Machine-learning estimates, not calculations

Within surrogate HSE06, a complex of substitutional Fe on the Mg site and a vacancy on the Mg sublattice at nearest-neighbour separation in rock-salt MgO is found to have a reaction energy gain for Fe_Mg(0) + v_Mg(-2) → Fe_Mg–v_Mg(-2) of 0.18 eV.

Within surrogate r2SCAN, the +2 state of Re_C + V_C complex in SiC (3C) is found to have a migration enthalpy of 5.44 eV.